Learned estimates of DFT results (not first-principles results).

We ran ML-r²SCAN on Au$_{6}$Ga$_{4}$NbNi$_{4}$V (I4/mmm) and found that its Drude plasma frequency is 3.76 eV.
When SiW (P4/mmm) is calculated with ML-r²SCAN, the Drude plasma frequency is 5.80 eV.
We ran ML-r²SCAN on RuTe$_{2}$Ti$_{6}$ (P$\bar{6}$2m) and found that its Drude plasma frequency is 2.64 eV.
We ran ML-r²SCAN on BTa$_{2}$W$_{2}$ (Cmcm) and found that its Drude plasma frequency is 4.55 eV.
When Al$_{8}$PdZr$_{3}$ (R3m) is calculated with ML-r²SCAN, the Drude plasma frequency is 2.25 eV.
When BaAuP (P63/mmc) is calculated with ML-r²SCAN, the Drude plasma frequency is 1.05 eV.
We ran ML-r²SCAN on InNiRhSc (Pmmm) and found that its Drude plasma frequency is 4.70 eV.
When Cu$_{6}$O$_{8}$Pd (Immm) is calculated with ML-r²SCAN, the Drude plasma frequency is 1.22 eV.
When LiNi2B2 (P4/mbm) is calculated with ML-r²SCAN, the Drude plasma frequency is 4.46 eV.
When B$_{2}$GaRu$_{5}$Ta$_{2}$ (P4/mbm) is calculated with ML-r²SCAN, the Drude plasma frequency is 3.13 eV.
When ordered Al$_{2.8}$Ga$_{4.2}$Au$_{3}$ (C2/m) is calculated with ML-r²SCAN, the Drude plasma frequency is 4.68 eV.
We ran ML-r²SCAN on PRe$_{4}$Zr$_{9}$ (P6$_{3}$/mmc) and found that its Drude plasma frequency is 1.69 eV.
We ran ML-r²SCAN on Bi$_{2}$Pd$_{8}$Zn (C2/m) and found that its Drude plasma frequency is 4.11 eV.
We ran ML-r²SCAN on AlCoPd$_{3}$Si$_{2}$ (I4/mmm) and found that its Drude plasma frequency is 4.63 eV.
We ran ML-r²SCAN on BaGa$_{3}$In (I4mm) and found that its Drude plasma frequency is 4.63 eV.
When Al$_{3}$Ca$_{2}$Pd (P6$_{3}$/mmc) is calculated with ML-r²SCAN, the Drude plasma frequency is 3.81 eV.
When FePt$_{2}$Zr (P4/mmm) is calculated with ML-r²SCAN, the Drude plasma frequency is 4.04 eV.
We ran ML-r²SCAN on NNb$_{6}$Ni (I4$_{1}$22) and found that its Drude plasma frequency is 2.69 eV.
We ran ML-r²SCAN on AgCu$_{2}$Zr$_{2}$ (P4/mbm) and found that its Drude plasma frequency is 3.13 eV.
We ran ML-r²SCAN+rVV10 on Pt2ZrSe4 (P63/mmc) and found that its Drude plasma frequency is 2.87 eV.
We ran ML-r²SCAN on ordered Zr$_{0.8}$Ti$_{0.2}$Rh (P4/mmm) and found that its Drude plasma frequency is 4.93 eV.
We ran ML-r²SCAN on ordered In$_{0.125}$Ga$_{0.75}$Al$_{0.125}$ (Amm2) and found that its Drude plasma frequency is 9.48 eV.
We ran ML-r²SCAN on Ag$_{2}$Mg$_{8}$Rh (Immm) and found that its Drude plasma frequency is 5.46 eV.
We ran ML-r²SCAN on ordered ScIn$_{0.8}$Al$_{0.2}$ (P4/mmm) and found that its Drude plasma frequency is 3.46 eV.